Estimates from a network trained on simulations for known or invented materials (not first-principles results):

Compound  Symmetry  System  Theory  Remark  Result
tetragonal tin  I4_1/amd  dilute solid solution of manganese  ML-r2SCAN meta-GGA  -  enthalpy of solution from the pure element 0.54 eV
orthorhombic LiMg2AlTeSe3(001) surface  Pbca  -  ML-r2SCAN+rVV10  -  E_surf 0.50 J m-2
tetragonal TiGa12Pt4Au4(001) surface  I4/mmm  -  ML-RPBE  -  E_surf 0.63 J m-2
trigonal Mn4Ta2O9  P-3c1  -  ML-r2SCAN+U and HSE06  -  εs 16.2
monoclinic KTa3Pb2O10  C2  -  ML-r2SCAN+rVV10  -  mean κ_lat at 300 K with no phonon–isotope scattering (r2SCAN phonon BTE) 1.84 W/m·K
glassy Ge0.11As0.3Te0.49Se0.1  -  -  ML-HSE06 hybrid DFT  a learned potential made the glass  predicted Eg excluding tail states 1.46 eV
icosahedral boron arsenide (B6As)  -  Mo at the As position (MoAs), at the chemical potential limit most favorable to the defect  ML-r2SCAN with HSE06 band edges  further charges may be stable  midgap formation energy 3.00 eV
tetragonal copper(II) ferrite(001) surface  P4_122  -  ML-RPBE  -  RPBE ΔE_ads(*O) 2.47 eV
PbSn0.75Zr0.25O3/YInO3 heterojunction on PrScO3(001)  -  -  an ML model of a dielectric-dependent hybrid with spin–orbit coupling  this method failed a lab check  ΔEv (PbZr0.25Sn0.75O3 relative to YInO3) 0.43 eV
FeBeSi  Pm-3  -  ML-r2SCAN meta-GGA  -  bulk modulus 206 GPa
Na/AlN(10-10)  -  -  ML-r2SCAN meta-GGA  -  areal energy density of the interface 1.91 J m-2
LiGaPtNi  F-43m  -  ML-r2SCAN meta-GGA  -  electrical resistivity at 300 K 8.4 uOhm cm
tetragonal ZnCrPuO6  I-4m2  -  ML-r2SCAN meta-GGA  -  E_form -2.26 eV per atom
brenkite (Ca2(CO3)F2)  -  -  ML-HSE06 hybrid DFT  -  predicted VBM–CBM gap 7.52 eV
trigonal HfS2(0001)/tetragonal BaTiO3(100) junction, lattice match 2  -  -  ML-r2SCAN+rVV10 with HSE06 band edges  -  ΔEv (HfS2 relative to BaTiO3) 0.06 eV
glassy silicon aluminum titanium oxynitride (Al/(Si+Al+Ti) = 0.07, Ti/(Si+Al+Ti) = 0.04, N/(N+O) = 0.3)  -  -  an ML model of a learned potential  -  ρ 2.57 g/cm3